Values estimated by a neural network for possibly hypothetical materials (not calculations).

formula & method & free energy of segregation to grain boundaries [eV] \\
\hline
solid solution of rhodium in palladium at a temperature of 800 K & ML-r2SCAN & -0.11 \\